Surrogate-model predictions for known or invented materials (not first-principles results).

Compound, Symmetry, Case, Functional, Remark, Ionization energy [eV]
(110) IrSiSe surface, P1, -, ML-r²SCAN+rVV10, -, 5.31
(110) Bi₁₂GeO₂₀ surface, I23, -, ML-r2SCAN, -, 5.51
(310) CaNdNiTaO₆ surface, Pc, -, ML-r²SCAN+U+rVV10, 4f levels left out, 5.97
(010) Rb₃GdI₆ surface, C2/m, -, ML-r2SCAN, -, 5.91
Ni7Ga16SeS32, C2/m, (11-1) surface, ML-r2SCAN, -, 5.25
BaScBSe4, P21/m, (100) surface, ML-r2SCAN, -, 4.69
(211) YPaO₄ surface, Fd3̄m, -, ML-r2SCAN, -, 6.07
(0001) CaP₂O₆ surface, P6₃/mcm, -, ML-r2SCAN, -, 4.64
NaLiMg2Lu2Hf2O8F4, P21, (10-2) surface, ML-r2SCAN, -, 5.79
Pr2ZnAl2O7, P-421m, (201) surface, ML-r2SCAN, 4f levels left out, 5.74
(101̄) SrMgSiS₄ surface, P2/m, -, ML-r²SCAN+rVV10, -, 5.41
Cs2NiCrS4, Fddd, (111) surface, ML-r²SCAN+rVV10, -, 3.44
K₂Zr₃O₆(O₂), Cmcm, (101) surface plane, ML-r2SCAN, -, 4.57
KSr2ScSi2O8, P-3m1, (10-10) surface, ML-r2SCAN, -, 4.59
(303̄1) MgIn₂SnP₄ surface, P6̄2m, -, ML-r²SCAN+rVV10, -, 5.30
(116) Ca₂PtO₃ surface, P4₂/mmc, -, ML-r2SCAN, -, 3.61